Predictions of a model fitted to DFT for possibly hypothetical materials (not simulated directly).

## Sc4C3 [I-43d, No. 220], P_C defect, at the allowed chemical potentials that minimize its formation energy
ML-r2SCAN with HSE06 band edges results
remark: further charges may be stable
defect formation energy at the valence band maximum (q = +1): 1.03 eV

## ordered BaSe0.5S0.5 [R-3m, No. 166], La_Ba defect, at the allowed chemical potentials that minimize its formation energy
ML-r2SCAN+rVV10 with HSE06 band edges results
remark: further charges may be stable
defect formation energy at the valence band maximum (q = +1): -2.50 eV

## BaCa5O6 [C2/m, No. 12], H_i defect, at the allowed chemical potentials that minimize its formation energy
ML-r2SCAN with HSE06 band edges results
remark: further charges may be stable
defect formation energy at the valence band maximum (q = +1): -1.35 eV

## BaTlSF [P4/nmm], S vacancy, in the growth that favours it most
ML-r2SCAN with HSE06 band edges results
remark: further charges may be stable
defect formation energy at the valence band maximum (q = +1): 0.32 eV

## olivine-type Ca2GeO4, H_i defect, at the allowed chemical potentials that minimize its formation energy
ML-r2SCAN with HSE06 band edges results
remark: further charges may be stable
defect formation energy at the valence band maximum (q = +1): -2.02 eV

## CuGa3P2Te2 [P-4m2, No. 115], Si_Ga defect, at the allowed chemical potentials that minimize its formation energy
ML-r2SCAN+rVV10 with HSE06 band edges results
remark: further charges may be stable
defect formation energy at the valence band maximum (q = +1): 0.36 eV

## ZnF2 [P4_2/mnm, No. 136], Gd_Zn defect, at the allowed chemical potentials that minimize its formation energy
ML-r2SCAN with HSE06 band edges results
remark: further charges may be stable
defect formation energy at the valence band maximum (q = +1): -3.56 eV

## GeO2 [P3_221, No. 154], F_O defect, at the allowed chemical potentials that minimize its formation energy
ML-r2SCAN with HSE06 band edges results
remark: further charges may be stable
defect formation energy at the valence band maximum (q = +1): -2.48 eV

## NaPb4LaSe6 [I4_1/amd, No. 141], As_Se defect, at the allowed chemical potentials that minimize its formation energy
ML-r2SCAN with HSE06 band edges results
remark: further charges may be stable
defect formation energy at the valence band maximum (q = +1): 1.29 eV

## BiSe2 [C2/m, No. 12], P_Se defect, at the allowed chemical potentials that minimize its formation energy
ML-r2SCAN+rVV10 with HSE06 band edges results
remark: further charges may be stable
defect formation energy at the valence band maximum (q = +1): 1.54 eV

## HfS3 [Cmcm, No. 63], N_S defect, at the allowed chemical potentials that minimize its formation energy
ML-r2SCAN+rVV10 with HSE06 band edges results
remark: further charges may be stable
defect formation energy at the valence band maximum (q = +1): 2.67 eV

## KErO2 [R-3m], Ti on Er's site, in the growth that favours it most
ML-r2SCAN with HSE06 band edges results
remark: further charges may be stable
defect formation energy at the valence band maximum (q = +1): -2.42 eV

## Cd4B6SeS4 [P2_1, No. 4], V_Cd defect, at the allowed chemical potentials that minimize its formation energy
ML-r2SCAN+rVV10 with HSE06 band edges results
remark: further charges may be stable
defect formation energy at the valence band maximum (q = +1): 1.74 eV

## Hf2Sc7Hg7As7Se10 [R3m, No. 160], F_Se defect, at the allowed chemical potentials that minimize its formation energy
ML-r2SCAN+rVV10 with HSE06 band edges results
remark: further charges may be stable
defect formation energy at the valence band maximum (q = +1): 0.97 eV

## ordered MgSn0.5Si0.5P2 [I-4, No. 82], Pr_Mg defect, at the allowed chemical potentials that minimize its formation energy
ML-r2SCAN with HSE06 band edges results
remark: further charges may be stable
defect formation energy at the valence band maximum (q = +1): 0.47 eV

## Bi2S3 [C2/m, No. 12], Sn_Bi defect, at the allowed chemical potentials that minimize its formation energy
ML-r2SCAN+rVV10 with HSE06 band edges results
remark: further charges may be stable
defect formation energy at the valence band maximum (q = +1): -0.30 eV

## MgSe [P6_3mc, No. 186], Se_Mg defect, at the allowed chemical potentials that minimize its formation energy
ML-r2SCAN+rVV10 with HSE06 band edges results
remark: further charges may be stable
defect formation energy at the valence band maximum (q = +1): 0.84 eV

## IrGeTe [Pbca, No. 61], O_Te defect, at the allowed chemical potentials that minimize its formation energy
ML-r2SCAN with HSE06 band edges results
remark: further charges may be stable
defect formation energy at the valence band maximum (q = +1): 3.25 eV

## Sr2VP3 [Cmc2_1, No. 36], P_i defect, at the allowed chemical potentials that minimize its formation energy
ML-r2SCAN with HSE06 band edges results
remark: further charges may be stable
defect formation energy at the valence band maximum (q = +1): 0.99 eV

## AgCd3InS5 [P1, No. 1], In_Cd defect, at the allowed chemical potentials that minimize its formation energy
ML-r2SCAN with HSE06 band edges results
remark: further charges may be stable
defect formation energy at the valence band maximum (q = +1): -1.07 eV

## ordered Hg0.5Mg0.5S [Pmn2_1, No. 31], Al_Mg defect, at the allowed chemical potentials that minimize its formation energy
ML-r2SCAN+rVV10 with HSE06 band edges results
remark: further charges may be stable
defect formation energy at the valence band maximum (q = +1): -1.29 eV

## CaZnPF [P4/nmm], P on F's site, in the growth that favours it most
ML-r2SCAN with HSE06 band edges results
remark: further charges may be stable
defect formation energy at the valence band maximum (q = +1): 2.92 eV

## BiSbAsTe3SI [Pm, No. 6], I_i defect, at the allowed chemical potentials that minimize its formation energy
ML-r2SCAN+rVV10 with HSE06 band edges results
remark: further charges may be stable
defect formation energy at the valence band maximum (q = +1): 2.03 eV

## KCuHfS3 [Pnma], Au on Cu's site, in the growth that favours it most
ML-r2SCAN with HSE06 band edges results
remark: further charges may be stable
defect formation energy at the valence band maximum (q = +1): 0.34 eV

## SrSO4 [I4_1/a, No. 88], V_S defect, at the allowed chemical potentials that minimize its formation energy
ML-r2SCAN with HSE06 band edges results
remark: further charges may be stable
defect formation energy at the valence band maximum (q = +1): 2.67 eV

## ordered AlSb0.5As0.5 [P-4m2, No. 115], As_i defect, at the allowed chemical potentials that minimize its formation energy
ML-r2SCAN+rVV10 with HSE06 band edges results
remark: further charges may be stable
defect formation energy at the valence band maximum (q = +1): 2.89 eV

## Ga2AlN3 [Imm2, No. 44], Si_Ga defect, at the allowed chemical potentials that minimize its formation energy
ML-r2SCAN with HSE06 band edges results
remark: further charges may be stable
defect formation energy at the valence band maximum (q = +1): -2.41 eV

## H2PS3N [Pnma], H vacancy, in the growth that favours it most
ML-r2SCAN with HSE06 band edges results
remark: further charges may be stable
defect formation energy at the valence band maximum (q = +1): 0.24 eV

## ordered Mg0.25Zn0.75S [P-4m2, No. 115], Al_Zn defect, at the allowed chemical potentials that minimize its formation energy
ML-r2SCAN+rVV10 with HSE06 band edges results
remark: further charges may be stable
defect formation energy at the valence band maximum (q = +1): -2.19 eV

## BaP10 [Cmc2_1, No. 36], C_P defect, at the allowed chemical potentials that minimize its formation energy
ML-r2SCAN with HSE06 band edges results
remark: further charges may be stable
defect formation energy at the valence band maximum (q = +1): 1.97 eV

## Mg2HgZnSe4 [I-42m], Ni on Mg's site, in the growth that favours it most
ML-r2SCAN+rVV10 with HSE06 band edges results
remark: further charges may be stable
defect formation energy at the valence band maximum (q = +1): 0.07 eV

## Cd4ZnTe5 [R3m], Al on Zn's site, in the growth that favours it most
ML-r2SCAN+rVV10 with HSE06 band edges results
remark: further charges may be stable
defect formation energy at the valence band maximum (q = +1): -0.79 eV